Estimated by a model fitted to DFT

[ML-HSE] monoclinic HfO2 (space group P21/c), interstitial F next to interstitial Ni (remark: shallow levels aren't counted): Ec − ε(+/2+) = 4.46 eV